Properties predicted by machine learning (not calculations).

Compound & Symmetry & Theory & Estimated band gap [eV] \\
\hline
orthorhombic Rb$_{2}$PbCl$_{3}$F & Amm2, no. 38 & ML-r2SCAN+rVV10 & 3.54 \\
tetragonal Li$_{2}$HgGeSe$_{4}$ & I-42m, no. 121 & ML-r2SCAN+rVV10 & 1.40 \\